Predictions of a model fitted to DFT for known or invented materials

ML-r²SCAN+rVV10 gives F-43m CdSe(110) on Fm-3m NiO(100) (remark: this method failed a lab check) a work of separation of 0.52 J/m².
ML-r²SCAN+rVV10 gives P63/mmc MoS2(0001) on I4/mmm Ca4Bi2O(001) (remark: this method failed a lab check) a work of separation of 0.44 J/m².
ML-r²SCAN+rVV10 gives P42/mnm SnO2(110) on P42/nmc HfO2(101) (remark: this method failed a lab check) a work of separation of 1.77 J/m².
ML-r²SCAN+rVV10 predicts that a Cs2S(001)/HfN(100) junction (remark: this method failed a lab check) has a work of separation of 0.52 J/m².
ML-r²SCAN+rVV10 predicts that a ScAlN2(100) [wurtzite (11-20)]/CuGaS2(110) junction (remark: this method failed a lab check) has a work of separation of 1.36 J/m².
ML-r²SCAN+rVV10 gives a Cu2ZnSnSe4(100)/La2O2S(01-11) junction (remark: this method failed a lab check) a work of separation of 0.44 J/m².
ML-r²SCAN+rVV10 predicts that a Cu2ZnSiTe4(110)/Ag2SiO3(001) junction (remark: this method failed a lab check) has a work of separation of 1.21 J/m².
ML-r²SCAN+rVV10 predicts that a SrTl(100)/Pd(100) junction (remark: this method failed a lab check) has a work of separation of 3.16 J/m².
ML-r²SCAN+rVV10 predicts that Pm-3n V3Sb(100) on R-3m AgInO2(11-20) (remark: this method failed a lab check) has a work of separation of 3.21 J/m².
ML-r²SCAN+rVV10 predicts that a SrS(100)/HfSiO4(100) junction (remark: this method failed a lab check) has a work of separation of 0.70 J/m².
ML-r²SCAN+rVV10 predicts that a Nb5B6(010)/LiPb(10-11) junction (remark: this method failed a lab check) has a work of separation of 2.47 J/m².
ML-r²SCAN+rVV10 predicts that a CrB(021)/Sr3P2O8(0001) junction (remark: this method failed a lab check) has a work of separation of 0.88 J/m².
ML-r²SCAN+rVV10 gives a cubic CdSe(110)/BaSrTi2O6(100) [perovskite (110)] junction (remark: this method failed a lab check) a work of separation of 0.78 J/m².
ML-r²SCAN+rVV10 gives a Bi2Te2S(0001)/SrTa2O6(101) junction (remark: this method failed a lab check) a work of separation of 0.33 J/m².
ML-r²SCAN+rVV10 gives a Cu3Sn(100)/Ba2OTe(001) junction (remark: this method failed a lab check) a work of separation of 0.57 J/m².
ML-r²SCAN+rVV10 gives a TmIn3(111)/monoclinic BiVO4(11-1) junction (remark: this method failed a lab check) a work of separation of 1.21 J/m².
ML-r²SCAN+rVV10 predicts that a ZrOS(100)/rhombohedral Al2O3(0001) junction (remark: this method failed a lab check) has a work of separation of 2.43 J/m².
ML-r²SCAN+rVV10 predicts that P63/mmc WSe2(0001) on Pca21 ZrO2(100) (remark: this method failed a lab check) has a work of separation of 0.38 J/m².
ML-r²SCAN+rVV10 gives a PtIn2(111)/CaB2O4(101) junction (remark: this method failed a lab check) a work of separation of 0.47 J/m².
ML-r²SCAN+rVV10 gives Pnma LaYO3(100) on R3c BiAlO3(11-20) (remark: this method failed a lab check) a work of separation of 2.76 J/m².
ML-r²SCAN+rVV10 gives a c-BN(110)/PbSe(110) junction (remark: this method failed a lab check) a work of separation of 0.40 J/m².
ML-r²SCAN+rVV10 gives a LaCuOS(102)/Cu2HgSiTe4(001) junction (remark: this method failed a lab check) a work of separation of 0.72 J/m².
ML-r²SCAN+rVV10 gives a cubic CdS(111)A/Pm(0001) junction (remark: this method failed a lab check) a work of separation of 2.58 J/m².
ML-r²SCAN+rVV10 predicts that F-43m GaSb(110) on Pn-3m Pd2O(110) (remark: this method failed a lab check) has a work of separation of 2.36 J/m².